Estimated by a model fitted to DFT

formula  space group  case  method  result
monoclinic HfO2  P21/c  nearest-neighbour configuration of one Ba atom in place of a host Hf atom and a vacant Hf site  estimated HSE06  binding energy of the pair in charge state -2 2.23 eV
3C-SiC  -  O at a site normally held by C adjacent to substitutional Li on the C site  estimated HSE06  binding energy, neutral complex from neutral partners 3.16 eV
antiferrodistortive SrTiO3  -  Ca on Sr's site next to interstitial Cu  estimated HSE06  binding energy (positive if they attract) (Ca_Sr(0) + Cu_i(+3) → Ca_Sr–Cu_i(+3)) 0.19 eV
wurtzite GaN  -  As atom occupying a Ga site next to a Te_N substitution  ML-predicted HSE06  binding energy in the neutral charge state 0.74 eV
diamond cubic Si  Fd-3m  lithium interstitial next to a lithium atom at an interstitial site  ML-predicted HSE06  binding energy in the neutral charge state -0.03 eV
hexagonal La2O3  -  extra, interstitial Mn atom next to a Na_i interstitial  ML-estimated HSE06  charge-conserving binding energy for Mn_i(+4) + Na_i(+1) → Mn_i–Na_i(+5) -0.32 eV
Hf0.5Zr0.5O2 in hafnia's polar orthorhombic form, with Hf and Zr in alternate (001) planes  -  interstitial hydrogen beside an indium atom occupying a hafnium site  ML-estimated HSE06  pair binding energy at total charge 0 0.38 eV
wurtzite AlN  P63mc  Ti_Al substitutional defect with Fe at a site normally held by Al as its nearest neighbour  ML-estimated HSE06  complex binding energy with E_F at mid-gap 0.25 eV
β-Ga2O3  -  Mn_Ga-V_Ga complex  ML-predicted HSE06  binding energy (positive if they attract) (Mn_Ga(-1) + v_Ga(-3) → Mn_Ga–v_Ga(-4)) -0.96 eV
monoclinic ZrO2  P21/c  Zn-on-Zr substitution as a nearest neighbour of an extra Co atom between lattice sites  ML-HSE06  binding energy (positive if they attract) (between neutral defects) 5.98 eV
bixbyite In2O3  Ia-3  As on In's site next to interstitial N  ML-estimated HSE06  binding energy (positive if they attract) (between neutral defects) 1.61 eV
fluorite CaF2  -  Zn on the Ca sublattice adjacent to a single Sn atom replacing Ca  surrogate HSE06  binding energy of the complex formed via Sn_Ca(+2) + Zn_Ca(0) → Sn_Ca–Zn_Ca(+2) 0.4 eV
Ge  -  pair made of chromium in an interstitial position and vanadium in an interstitial position  ML-estimated HSE06  pair binding energy (energy released on pairing) for (Crᵢ-vanadiumᵢ)⁺ from Crᵢ⁺ + vanadiumᵢ⁰ 1.03 eV
crystalline InGaZnO4, with Ga and Zn ordered in rows  -  interstitial Zn paired with Sn substituting for Ga at nearest-neighbour distance  ML-predicted HSE06  fixed-charge binding energy (q = +3) -0.95 eV
wurtzite ZnO  -  nearest-neighbor pair of an extra, interstitial iron atom and substitutional hafnium on the zinc sublattice  ML-predicted HSE06  energy lowering upon pairing, Hf_Zn(+2) + Fe_i(0) → Hf_Zn–Fe_i(+2) -0.02 eV
α-Al2O3  -  Fe_Al-Y_Al complex  surrogate HSE06  stabilization energy of the pair in Fe_Al(-1) + Y_Al(0) → Fe_Al–Y_Al(-1) 0.23 eV